Surrogate-model predictions

β-Si3N4 (P63/m), substitutional Si on the N site in the first coordination shell of Mn at an interstitial site by ML-estimated HSE06 (remark: shallow levels aren't counted) => E(0/-1) − E_VBM 4.53 eV
wurtzite GaN (P63mc), complex of Fe at a Ga site and a Cu interstitial by ML-estimated HSE06 (remark: shallow levels aren't counted) => transition level above valence band (+1/0) 1.88 eV
2H-MoS2 (P63/mmc), one Mg atom in place of a host Mo atom immediately neighbouring the Ni interstitial by ML-estimated HSE06 (remark: shallow levels aren't counted) => energy of the -1/-2 transition above the valence band top 0.78 eV
Hf0.5Zr0.5O2 in hafnia's polar orthorhombic form, with Hf and Zr in alternate (001) planes, nearest-neighbor pair of a F atom at an interstitial site and Ti at a Zr site by ML-HSE06 (remark: shallow levels aren't counted) => ε(-1/-2) referenced to the valence band edge 3.93 eV
monoclinic ZrO2 (P21/c), V_Zr defect directly beside a single Zr vacancy by ML-estimated HSE06 (remark: shallow levels aren't counted) => location of ε(-3/-4) above the valence band edge 2.15 eV
antiferrodistortive SrTiO3, Ta-on-Ti substitution directly beside a single Sr vacancy by estimated HSE06 (remark: shallow levels aren't counted) => +2/+1 thermodynamic level (from VBM) 0.53 eV
zinc-blende GaAs, O atom at an interstitial site beside interstitial Ni by ML-HSE06 (remark: shallow levels aren't counted) => +2/+1 level, VBM-referenced 0.01 eV
bixbyite In2O3, Ge_In-C_i pair by surrogate HSE06 (remark: shallow levels aren't counted) => +3/+1 level relative to the VBM 2.05 eV
B4 ZnO, nearest-neighbour configuration of C on the O sublattice and a single Fe atom replacing Zn by ML-predicted HSE06 (remark: shallow levels aren't counted) => location of ε(+4/+2) above the valence band edge 0.08 eV
4H-CSi, vanadium in an interstitial position next to a gold atom occupying a carbon lattice site by surrogate DFT-HSE06 (remark: shallow levels aren't counted) => transition level above valence band (+2/+1) 1 eV
monoclinic HfO2, Re_Hf-Se_O complex by ML-estimated HSE06 (remark: shallow levels aren't counted) => transition level above valence band (+7/+5) 0.6 eV
beta-Ga2O3 (C2/m), Fe atom occupying a Ga site next to interstitial Na by ML-estimated HSE06 (remark: shallow levels aren't counted) => +2/+1 charge-state transition energy above the VBM 0.33 eV
α-Al2O3, Fe_Al-C_i complex by ML-predicted HSE06 (remark: shallow levels aren't counted) => transition level above valence band (+4/+3) 1.44 eV
zinc-blende ZnS, single Al atom replacing Zn directly beside Ti occupying one Zn site by ML-predicted HSE06 (remark: shallow levels aren't counted) => +2/+1 thermodynamic level (from VBM) 1.65 eV
2H-WS2, C_S-Zn_W complex by ML-estimated HSE06 (remark: shallow levels aren't counted) => energy of the -2/-3 transition above the valence band top 1.38 eV
InGaZnO4 (P2/m), S_O substitutional defect adjacent to F at an interstitial site, an ordered alloy by estimated HSE06 (remark: shallow levels aren't counted) => ε(+4/+3) referenced to the valence band edge 0.1 eV
rutile SnO2 (P42/mnm), vacant Sn site next to P at a site normally held by Sn by ML-estimated HSE06 (remark: shallow levels aren't counted) => transition level above valence band (-2/-3) 2.26 eV
alpha-quartz SiO2, nearest-neighbour configuration of Li at a site normally held by Si and F at a site normally held by O by estimated HSE06 (remark: shallow levels aren't counted) => -1/-2 ionization level above the VBM 3.66 eV
2H-WSe2, tantalum in place of one tungsten atom paired with a Ti_W substitution by surrogate HSE06 (remark: shallow levels aren't counted) => transition level above valence band (-2/-3) 1.17 eV
diamond, C_i-Cl_i complex by estimated HSE06 (remark: shallow levels aren't counted) => position of the +1/0 level above the VBM 2.19 eV
wurtzite BeO, O monovacancy and Ta at a site normally held by Be side by side by estimated HSE06 (remark: shallow levels aren't counted) => position of the +2/+1 level above the VBM 4.37 eV
diamond-cubic Ge, vacancy of Ge next to interstitial Cl by ML-HSE06 (remark: shallow levels aren't counted) => thermodynamic charge transition level (0/-1) from the valence band 0.2 eV
anatase TiO2, extra, interstitial N atom beside Cl in place of one O atom by estimated HSE06 (remark: shallow levels aren't counted) => +4/+3 level relative to the VBM 1.59 eV
diamond cubic Si (Fd-3m), interstitial O next to interstitial vanadium (V, which isn't a vacancy) by estimated HSE06 (remark: shallow levels aren't counted) => (+1/+2) double donor level above the valence band 0.22 eV
wurtzite AlN (P63mc), single Ti atom replacing Al adjacent to one Mn atom in place of a host Al atom by surrogate HSE06 (remark: shallow levels aren't counted) => ε(-1/-2) − E_V 5.53 eV